Values estimated by a neural network.

Rb2Ni3S4 in P63/mmc by ML-r²SCAN+rVV10 → estimated band-gap energy 0.98 eV
Fm-3m gold(110) contact to Pnma barium carbonate (100) by ML-r²SCAN+rVV10 with HSE06 band edges (remark: this method failed a lab check) → electron barrier height 3.57 eV